# Values estimated by a neural network for materials that may not exist (not calculations)

According to ML-r2SCAN+rVV10, a film of LaOCl(001) on IrO2(110) (remark: this method failed a lab check) has a W_sep of 0.8 J m⁻².